Neural-network predictions for materials that may not exist.

crystal; space group; case; method; remark; result
Mn5Ge3(0001) [P6_3/mcm]/TaB(010) [Cmcm]; -; -; ML-r²SCAN+rVV10; -; shortest film–substrate distance 2.35 Å
HgAg2SiSe4; Pmn2_1; T = 300 K; ML-r²SCAN+rVV10; -; median phonon scattering time for heat-carrying modes 5.4 ps
HMgInF6; P4_2nm; -; ML-r2SCAN meta-GGA; -; clamped-ion polarisability 7.2 Å³ per formula unit
SrCs4Te3O12; Pnn2; -; ML-r2SCAN meta-GGA; -; electron DOS mass mde 0.59 m_e
Zn4Co4Nb; I4/mmm; -; ML-r2SCAN meta-GGA; -; elastic anisotropy (universal index) 1.65
Gd2SiO5; C2/c; neutral Gd vacancy, Gd-rich; ML-r2SCAN meta-GGA; -; Δμ_tot 4.64 μB
Ni2Sb; P63/mmc; -; ML-r2SCAN meta-GGA; -; ε2^inter(1.5 eV) 17.5
Li3YSb2O6; P-3m1; -; ML-r²SCAN shifted to the HSE06 gap; -; direct optical absorption onset E_onset at 10 μm⁻¹ 4.35 eV
GaZr3C; Cmcm; -; ML-r2SCAN meta-GGA; -; ΘD 474 K
TiNiMgIn; F-43m; -; ML-r2SCAN meta-GGA; -; ε2^inter(0.5 eV) 31.4
Al(111) on YAlO3(001) (orthorhombic perovskite structure); -; -; ML-r²SCAN+rVV10; -; metal–substrate distance 1.92 Å
Y2IrB6; Pbam; -; ML-r2SCAN meta-GGA; -; largest sphere-integrated spin magnetic moment 0.22 μB
CrZn2SrN4; Pmn2_1; -; ML-r2SCAN meta-GGA; -; TD derived from the average phonon frequency 687 K
Na2Li2TiS4; P42/mcm; -; ML-r²SCAN with spin–orbit coupling; -; conduction-electron spin splitting 0.0 meV
TlCs3Se3; C2/m; -; ML-r²SCAN+rVV10; -; electron DOS mass mde 0.48 m_e
SnKScCl6; P312; -; ML-HSE06 hybrid DFT; -; estimated direct gap Eg,dir with spin-orbit coupling included 4.03 eV
ZrRh2V2; P4/mbm; -; ML-r2SCAN meta-GGA; -; magnon bandwidth W 309 meV
PbTeO3 (lead tellurite); P2_1/m; -; ML-r²SCAN+rVV10; -; estimated minimum direct energy gap 2.83 eV
PdAuCa2; P4/mmm; -; ML-r2SCAN meta-GGA; -; ε2^inter(1 eV) 21.2
Mn2GeF6; P-31m; -; ML-r²SCAN+U; -; elastic constant C33 85 GPa
Sr2Ge2Se5; Pnma; -; ML-r²SCAN+rVV10; -; minimum lattice thermal conductivity κ_min 0.468 W m⁻¹ K⁻¹
Cr2Gd2Sb2Se9S3; C2; -; ML-r²SCAN+U shifted to the HSE06 gap; -; Δn at 589 nm 0.53
amorphous Al38In35Fe27 oxide; -; -; ML-r²SCAN with HSE06's shift; "a learned potential made the glass; this method failed a lab check"; optical constant n at 633 nm 1.929
Ni5CaO6 (1 0 -1); C2/m; -; ML-r2SCAN meta-GGA; -; estimated surface gap 2.60 eV
W7Zn21Sc3NO36; C2/m; -; ML-r2SCAN meta-GGA; -; volumetric mass density 6.85 g cm⁻³
Mg2CdS3; Cc; (010) surface, from the bulk band edges; ML-r2SCAN meta-GGA; -; EA 3.64 eV
Ir11NiTi4; P4mm; -; ML-r2SCAN meta-GGA; -; ħω_p,min 3.40 eV
PdNaTl2F6; I4/mmm; -; ML-r²SCAN shifted to the HSE06 gap; -; refractive index in the long-wavelength limit 1.79
NiCrGe6; P4/mmm; -; ML-r2SCAN meta-GGA; -; magnon bandwidth W 167 meV
Ga2Te5(101) [I4/m]/DyCl3(001) [Cmcm]; -; -; ML-r²SCAN+rVV10; -; interfacial dipole energy 0.06 eV
Al4PdRhLa2; Amm2; -; ML-r2SCAN meta-GGA; -; mean imaginary part of the interband dielectric function from 800 to 2500 nm 32.7
CuNiGeAs; R-3m; -; ML-r²SCAN+rVV10; -; V/N 15.1 Å³/atom